Values estimated by a neural network:

## Al2Ag4Se4S [P6_3, #173]
ML-r2SCAN results
square of the largest thickness-shear coupling factor k: 3 %

## Sb2Te2S [R-3m]
ML-r2SCAN+D4 results
predicted direct band gap: 0.3 eV

## MgBeSn2As4 [I-4, #82], 300 K
ML-r2SCAN+rVV10 results
ω at 90% κph accumulation: 91 cm^-1

## Mg2Mn2CuBi2F24 [P2, #3]
ML-r2SCAN+U results
energy span of the magnon dispersion: 7 meV